| crystal | space group | theory | remark | result |
|---|---|---|---|---|
| Mg2CuZn2Te5 | I-4m2 | ML-r2SCAN+rVV10 | without LO-TO splitting | maximum zone-center phonon frequency (no LO-TO splitting) 275 1/cm |
| Ta2Ni/GaSb(100) | - | ML-r2SCAN with HSE06 band edges | this method failed a lab check | barrier height ΦBn 0.47 eV |